Learned estimates of DFT results for possibly hypothetical materials (not calculations):

ML-r2SCAN+rVV10 run on Cs3In3SnPb2Cl18 [P-1] finished: conduction-band effective mass = 1.2 m_e
ML-r2SCAN meta-GGA run on RuAlTi2KO8 [P21/c, #14] finished: conduction-band effective mass = 17 m_e
ML-r2SCAN+rVV10 run on Er2InBiCl12 [P-1] finished: conduction-band effective mass = 2.5 m_e
ML-HSE06 hybrid DFT run on CuHgO2 [P4/mmm, #123] finished: conduction-band effective mass = 0.7 m_e
ML-r2SCAN+U run on NiCo3Fe3Mg2O12 [P1, #1] finished: conduction-band effective mass = 5 m_e
ML-r2SCAN meta-GGA run on TaRuZnO6 [Pmn21, #31] finished: conduction-band effective mass = 2.5 m_e
ML-r2SCAN meta-GGA run on Li2ZrSe2S [Immm] finished: conduction-band effective mass = 0.5 m_e
ML-r2SCAN+U+rVV10 run on FeTi6O4F2·3H2O [C2/c, #15] finished: conduction-band effective mass = 6 m_e